# Predictions of a model fitted to DFT for real and hypothetical materials

* BiScS3O12 (C2/c): ML-r²SCAN predicted band gap 4.9 eV
* Y3BiO6 (Ibca): ML-r2SCAN+rVV10 predicted band gap 3.1 eV